CrThO3 [Pnma], at 300 K | ML-DFT-r2SCAN | lattice thermal conductivity along the c axis 3.9 W/m·K
PN2 [C2], at 300 K | ML-DFT-r2SCAN | lattice thermal conductivity along the c axis 54 W/m·K
Ba2Gd3Sc15BeO30 [C2/c], temperature: 300 K | ML-DFT-r2SCAN | lattice thermal conductivity along the c axis 3.6 W/m·K
Cu2FeGeS4 [I-42m], temperature: 300 K | ML-DFT-r2SCAN | lattice thermal conductivity along the c axis 9.1 W/m·K
Rb4LiSc2AgCl12 [R-3m], temperature: 300 K | ML-r²SCAN+rVV10 | lattice thermal conductivity along the c axis 0.45 W/m·K
Ir2S3 (iridium(III) sulfide) [Pbcn], temperature: 300 K | ML-DFT-r2SCAN | lattice thermal conductivity along the c axis 27.0 W/m·K
Ag2NiPtO4 [P2/m], temperature: 300 K | ML-r²SCAN+U | lattice thermal conductivity along the c axis 25.6 W/m·K
arsenopyrite (iron arsenic sulfide), temperature: 300 K | ML-DFT-r2SCAN | lattice thermal conductivity along the c axis 33.1 W/m·K
BaLu2PdO5 [P4/mbm], temperature: 300 K | ML-DFT-r2SCAN | lattice thermal conductivity along the c axis 3.6 W/m·K
CaMg5P4 [P-3m1], temperature: 300 K | ML-DFT-r2SCAN | lattice thermal conductivity along the c axis 2.72 W/m·K
SrRh2(SeO3)4 [P2/m], temperature: 300 K | ML-DFT-r2SCAN | lattice thermal conductivity along the c axis 4.0 W/m·K
Ga8CoO6 [P63cm], temperature: 300 K | ML-r²SCAN+U | lattice thermal conductivity along the c axis 9.7 W/m·K
WCl3 (tungsten(III) chloride) [R-3m], temperature: 300 K | ML-r²SCAN+rVV10 | lattice thermal conductivity along the c axis 0.97 W/m·K
SrCd3Ti4O12 [Pm], temperature: 300 K | ML-DFT-r2SCAN | lattice thermal conductivity along the c axis 2.30 W/m·K
Sr3MgGe2O8 [P21/c], temperature: 300 K | ML-DFT-r2SCAN | lattice thermal conductivity along the c axis 1.31 W/m·K
Li5CoCl8 [Cmmm], at 300 K | ML-r²SCAN+rVV10 | lattice thermal conductivity along the c axis 1.69 W/m·K
Nd2Se3 (neodymium(III) selenide) [Pnma], temperature: 300 K | ML-DFT-r2SCAN | lattice thermal conductivity along the c axis 2.03 W/m·K
YHoO4 [P21/c], temperature: 300 K | ML-DFT-r2SCAN | lattice thermal conductivity along the c axis 7.1 W/m·K
Ra2Ta2O7 [C2/m], at 300 K | ML-DFT-r2SCAN | lattice thermal conductivity along the c axis 1.72 W/m·K
ZnAlSiO4F [C2/c], temperature: 300 K | ML-DFT-r2SCAN | lattice thermal conductivity along the c axis 6.9 W/m·K
SrZn2O3 [Cc], temperature: 300 K | ML-DFT-r2SCAN | lattice thermal conductivity along the c axis 3.55 W/m·K
S3TeO6 [R-3], at 300 K | ML-r²SCAN+U | lattice thermal conductivity along the c axis 1.03 W/m·K
LiCa3Zn4As5 [P-1], temperature: 300 K | ML-DFT-r2SCAN | lattice thermal conductivity along the c axis 1.73 W/m·K
Mg3CoTa2O9 [P-3m1], temperature: 300 K | ML-r²SCAN+U | lattice thermal conductivity along the c axis 5.2 W/m·K
Ba2ZnAs2 [Ibam], at 300 K | ML-DFT-r2SCAN | lattice thermal conductivity along the c axis 2.10 W/m·K
Li4Sn3S8 [R-3m], temperature: 300 K | ML-r²SCAN+rVV10 | lattice thermal conductivity along the c axis 1.74 W/m·K
Zn2ScNbO6 [R3], temperature: 300 K | ML-DFT-r2SCAN | lattice thermal conductivity along the c axis 3.09 W/m·K
Ag2FeLuSe4 [Pmn21], temperature: 300 K | ML-r²SCAN+rVV10 | lattice thermal conductivity along the c axis 0.46 W/m·K
MgZn2O3 [Cc], temperature: 300 K | ML-DFT-r2SCAN | lattice thermal conductivity along the c axis 28.4 W/m·K
ZnIn4Se5 [P-3m1], temperature: 300 K | ML-DFT-r2SCAN | lattice thermal conductivity along the c axis 0.57 W/m·K
Ag2Al2PoSe3 [C2], temperature: 300 K | ML-r²SCAN+rVV10 | lattice thermal conductivity along the c axis 0.57 W/m·K
Sr5(VO4)3Cl [P63/m], at 300 K | ML-DFT-r2SCAN | lattice thermal conductivity along the c axis 1.18 W/m·K